Compound & Space group & Method & Maximum effective transverse piezoelectric coefficient e_31,f [C m⁻²] \\
\hline
SrHgTe2 & #122 & ML-r2SCAN+rVV10 and r2SCAN & 0.69 \\
lithium calcium germanate (Li2CaGeO4) & #121 & ML-r2SCAN & 1.79 \\